Estimated by a model fitted to DFT

1. β-Si3N4 (P63/m), Mn_i defect directly beside Be on the Si sublattice: ML-estimated HSE06 binding energy of the neutral pair 6.47 eV
2. zinc-blende InP, Sn in place of one In atom beside N replacing a P atom: ML-HSE06 binding energy with the Fermi level at mid-gap -0.08 eV
3. Al2O3 (C2/m), +1 state of substitutional Br on the O sublattice diffusing with a O vacancy, θ-phase: estimated r2SCAN migration barrier 4.23 eV
4. 3C-SiC, Cl_C-Cu_i pair: ML-estimated HSE06 (remark: shallow levels aren't counted) E(+2/+1) − E_VBM 1.94 eV
5. crystalline InGaZnO4, with Ga and Zn ordered in rows, V_O defect with Sr occupying one In site as its nearest neighbour: ML-HSE06 binding energy of the +1 complex 0.89 eV
6. cubic diamond (C), complex of boron at a carbon site and a nitrogen atom at an interstitial site: ML-HSE06 binding energy of the neutral pair 3.34 eV
7. zircon, ZrSiO4, Hf substituting for Si next to Zn on the Si site: ML-predicted HSE06 (remark: shallow levels aren't counted) ε(+2/+1) above the valence band maximum 0.1 eV
8. silicon (Si), complex formed by Pd on a lattice site and an interstitial vanadium atom: surrogate HSE06 (remark: shallow levels aren't counted) acceptor ionization energy (0/-) 0.93 eV
9. bulk 2H-WS2, B on W's site next to Sn on W's site: estimated HSE06 (remark: shallow levels aren't counted) location of ε(-2/-3) above the valence band edge 1.17 eV
10. cuprite Cu2O, P on interstitial sites carrying total charge +5: ML-predicted r2SCAN migration enthalpy 1.81 eV
11. α-quartz SiO2, Sn on Si's site next to Te on O's site: ML-estimated HSE06 pair binding energy (Sn_Si(-1) + Te_O(0) → Sn_Si–Te_O(-1)) 0.93 eV
12. CaF2 (Fm-3m), Lu_Ca-V_Ca pair carrying total charge -1, fluorite-type: ML-estimated r2SCAN migration enthalpy 2.88 eV
13. CdTe (F-43m), Zr_int^+4, zinc-blende: estimated r2SCAN migration barrier 1.55 eV
14. wurtzite AlN, nearest-neighbour configuration of O on the N sublattice and the Zr_Al substitutional defect: estimated HSE06 (remark: shallow levels aren't counted) E_C − ε(+2/+1) 1.98 eV
15. HfO2, interstitial Pd atom carrying total charge +2, polar orthorhombic: ML-predicted HSE06 kinetic barrier to long-range diffusion 2.34 eV
16. bixbyite Y2O3, C replacing an O atom paired with Fe substituting for Y: ML-estimated HSE06 binding energy of the pair in charge state -1 1.64 eV
17. wurtzite BeO, interstitial Cu beside Hf in place of one Be atom: surrogate HSE06 binding energy (positive if they attract) (between neutral defects) 2.54 eV
18. GeO2 (P42/mnm), migration of interstitial C, rutile, charge 0: surrogate r2SCAN migration barrier 1.69 eV
19. hexagonal La2O3 (P-3m1), nearest-neighbour configuration of an interstitial Ni atom and the N_i defect: estimated HSE06 binding energy of the complex formed via N_i(-1) + Ni_i(+1) → N_i–Ni_i(0) 0.71 eV
20. HfZrO4 (Pc), substitutional Al on the Hf sublattice paired with the Zr vacancy, an ordered alloy: estimated HSE06 (remark: shallow levels aren't counted) transition level above valence band (-3/-5) 2.22 eV
21. rhombohedral YOF, +6 state of W_int: ML-predicted HSE06 hopping barrier for long-range diffusion 2.83 eV
22. α-GaN, nearest-neighbor pair of Cl substituting for N and an As atom occupying a N site: ML-HSE06 (remark: shallow levels aren't counted) +2/0 thermodynamic level (from VBM) 2.99 eV
23. zinc-blende BAs, Mo(i)^+2: ML-estimated r2SCAN migration barrier 2.47 eV
24. zinc-blende GaSb, one C atom in an interstitial position with a single Se atom replacing Sb as its nearest neighbour: surrogate HSE06 binding energy for E_F pinned at the conduction band's bottom 1.12 eV